README: all listed values are machine-learned estimates of what the stated method would give and should not be cited as calculations or measurements. Some random noise has been added.

Property: interfacial dopant segregation energy; system: the Mo_i defect at the interface of SiGe(100) with an overlayer of Ti2AlC (remark: an idealized interface); ML-DFT-r2SCAN value: about -3.26 eV.
What does ML-DFT-r2SCAN give for the segregation energy (dopant energy at the best interface site minus that inside the semiconductor) of the Cl_i defect at the junction of Lu and Si(111) (remark: an idealized interface)? -5.6 eV.
When Li on Ce's site next to interstitial Na in ceria (CeO2) (Fm-3m) is treated with ML-DFT-HSE06, the binding energy for neutral defects (energy released on pairing) is about 4.4 eV.
For O in an interstitial position adjacent to a substitutional Pd impurity in diamond cubic Si, the association energy (neutral defects, positive means attraction) at the ML-DFT-HSE06 level of theory is 0.5 eV.
Evaluating the pairing energy (neutral pair from neutral constituents, energy cost of separating the pair) for the Cu-Sc pair (CuSi–ScSi) in diamond cubic Si with ML-DFT-HSE06 gives 2.0 eV.
ML-DFT-HSE06 | a cluster of one C and three As substituted next to a vacancy in Si | vacancy-dopant cluster binding energy (amount by which the neutral cluster lies below all its isolated neutral parts) | about 6.11 eV
In ML-DFT-r2SCAN, the interfacial dopant segregation energy associated with Ga on Si(100) with the P-on-Si substitution at the interface (remark: an idealized interface) is about -1.3 eV.
This section concerns the Nb_i defect at the Si(110) face beneath a layer of VGe2 (CrSi2 type) (remark: an idealized interface), whose interfacial dopant segregation energy in ML-DFT-r2SCAN is about -2.61 eV.
According to ML-DFT-r2SCAN, the interface segregation energy for a single Sb atom replacing Ge at the Ge(100) face beneath a layer of La5Si3 (relaxed from COD 1531377) (remark: an idealized interface) equals -1.4 eV.
